Surrogate-model predictions

polar orthorhombic HfO2, Sn at a site normally held by Hf and the Ta_Hf substitutional defect on neighbouring sites by estimated HSE06 → fixed-charge binding energy for Sn_Hf(-2) + Ta_Hf(-3) → Sn_Hf–Ta_Hf(-5) -0.47 eV